Rough figures, taken from calculations and perturbed at random.

The value we adopt for the approximate r²SCAN with hybrid band edges electron barrier of the a-Pr0.7Ga0.3O1.5/GaN insulator-semiconductor interface (remark: a learned potential made the glass; this method failed a lab check: barrier for electrons; 4f levels left out) is about 1.33 eV.
Here the binding energy (positive if they attract) (B_Al(+1) + N_i(+2) → B_Al–N_i(+3)) for a B substitutional on Al neighboring interstitial N in Al1 N1 is given by approximate hybrid DFT (HSE06) as about 2.16 eV.
Density functional theory with approximate hybrid DFT (HSE06) puts the segregation energy (from the interior of Si0.5Ge0.5) for B_Ge or B_Si at the Si0.5Ge0.5/Ge(001) heterointerface (1.55 × 10¹⁴ atoms per square centimeter) (remark: the alloy is an ordered stand-in) at -0.16 eV.
For ZrNCl/W0.75Mo0.25Te2 bilayer (remark: unreliable, as it has next to no gap), the approximate r²SCAN+rVV10 with HSE06 band edges electron barrier from the lower sheet into the upper is -1.16 eV.
With the approximate PBE0 functional, the binding energy (positive if they attract) (Ag_Zn(0) + v_Zn(0) → Ag_Zn–v_Zn(0)) for Ag on Zn's site next to a vacancy of Zn in wurtzite ZnO (P63mc) works out to about 0.12 eV.
For the Sr-terminated cubic perovskite-type SrVO3 (001)–Pb (001) interface, approximate r²SCAN+rVV10 gives the work of separation as 0.1 J/m².
The work of separation that approximate r²SCAN+rVV10 assigns to the BN (110) (zinc blende type)–Cr (110) interface (remark: this method failed its lab check) is 3.0 J/m².
Property: migration barrier (in all three dimensions); system: migration of the Pd(Au)–V(Au) pair in Au; approximate DFT (r2SCAN) value: about 1.0 eV.
The predicted segregation energy (from the interior of In0.5Ga0.5As) for scandium sitting on gallium or indium sites where the In0.5Ga0.5As layer meets the underlying InP(001) (1.43 × 10¹⁴ atoms per square centimeter), using approximate DFT (r2SCAN), is -0.17 eV.
Approximate hybrid DFT (HSE06) puts the transition level above valence band (-1/-2) for a substitutional Zn dopant in Si at 1.3 eV.
As for AlAs0.4375Sb0.5625/GaAs0.375Sb0.625 on InP(001), the electron barrier from the first layer into the second with approximate HSE06 + spin-orbit coupling comes out at -0.34 eV.
For reference, the approximate DFT (r2SCAN) energy relative to the main interface site (in place of Ge, in the first atomic layer of Ge) for Pb_Ge or Pb_Si at the Ge/Si(110) interface (1.59 × 10¹⁴ atoms per square centimeter) is about 0.0 eV.
When C on O's site next to La on Hf's site in HfZrO4 (Pc, an ordered alloy) is treated with approximate hybrid DFT (HSE06), the metastable transition level below conduction band (0/-1) is about 2.35 eV.
